However they are worded, all statements below give machine-learned estimates of the named method's results, not calculations or measurements. Some random noise has been added.

Modelling Ge (Fd-3m) containing vanadium at an interstitial site attached to a monovacancy with one Ga substituted in its first shell with estimated HSE06, one finds that the capture energy (drop in energy on adding one neutral interstitial to the neutral cluster) is 3.0 eV.
For the pair stabilization energy (energy saved by combining two neutral defects into a neutral complex) for the nearest-neighbour configuration of Co at an interstitial site and La occupying one Si site in SiGe, the estimated HSE06 value is 1.8 eV.
Here the binding energy (cost of moving the two defects far apart, all species neutral) for interstitial C and Au on the Ge sublattice side by side in germanium is given by estimated HSE06 as about 1.13 eV.
Our estimated HSE06 estimate of the cluster binding energy (isolated neutral vacancy and dopants minus the neutral cluster) for the vacancy-dopant cluster P3GaV in Ge is 5.0 eV.
For the binding energy (energy released when two neutral defects form a neutral pair) for the first-neighbour pair formed by an extra Cr atom between lattice sites and substitutional Li on the Ge site in germanium, the estimated HSE06 value is about 2.32 eV.
Result for silicon containing a single Mn atom replacing Si and a single Cu atom replacing Si as nearest neighbours, estimated HSE06 level, pairing energy (isolated neutral defects minus neutral pair, positive if bound): 0.9 eV.
For the SeMgV cluster in Ge (Fd-3m), estimated HSE06 gives the total complex binding energy (summed formation energies of the neutral constituents minus that of the neutral cluster) as 4.2 eV.
Based on estimated HSE06, the binding energy (drop in energy from two distant neutral defects to one neutral pair) for Cl occupying one Si site and interstitial Pd side by side in Si is estimated at about 2.3 eV.
Within the estimated HSE06 approximation, the binding energy (drop in energy from two distant neutral defects to one neutral pair) for Ga on the Si sublattice paired with the Pt-on-Si substitution at nearest-neighbour distance in SiGe (F-43m) takes the value about 0.3 eV.
What does estimated HSE06 give for the trapping energy (energy released when the neutral cluster binds one more neutral interstitial) of a complex of one vacancy and one Ga on adjoining lattice sites in germanium after capturing an extra Na atom between lattice sites? 1.7 eV.
The entry for a vacant site bordered by three N in substitutional positions in germanium with a single Cl interstitial attached records the estimated HSE06 trapping energy (energy released when the neutral cluster binds one more neutral interstitial) as 4.46 eV.
Using estimated HSE06, we find that the defect-defect binding energy for the first-neighbour pair formed by one In atom in place of a host Ge atom and an interstitial Zn atom in Ge (remark: all defects neutral) is about 1.3 eV.
Here the pair binding energy (neutral charge states, negative if unbound) for a single Zn interstitial as a nearest neighbour of the Mn-on-Ge substitution in germanium is given by estimated HSE06 as 2.09 eV.
